For the model, Sc₅SnTe₅ gets an ML-estimated electrical resistivity of 30.7 μΩ cm.